V3Sn8Al [P3m1]; ML-DFT-r2SCAN; solar absorptivity of the opaque material 37.0 %